CdSe(10-10) contacted by Sc5Sn3 was studied in ML-DFT-r2SCAN, where its interface energy E_int equals -1.24 J/m2.

Within ML-r2SCANh, Hg2Te3O7 (#115) is found to have a static dielectric constant of 18.5.

Within ML-r2SCAN+rVV10, Ac8La4Mg6Cd9O6 (I4/mmm) is found to have a compression modulus of 60 GPa.

Within ML-DFT-r2SCAN, HfV5N4 (11-2) (#12) is found to have a r²SCAN adsorption energy of Cl of -2.50 eV.

TcBr4 (Pbca) was studied in ML-r2SCAN+rVV10, where its hole effective mass m_h* equals 8.7 m_0.

an orthorhombic GeS(100)/t-ZrO2(001) stack was studied in ML-r2SCAN+rVV10 with HSE06 band edges, where its valence band offset (GeS relative to ZrO2) equals 3.74 eV.

Cd8Zn3IrTe12 (#1) was studied in ML-DFT-r2SCAN (remark: without LO-TO splitting), where its highest phonon wavenumber at q = 0 (without LO–TO splitting) equals 184 1/cm.

BiIr3S6 (#163) was studied in ML-r2SCAN+rVV10, where its average electron effective mass equals 0.70 m_0.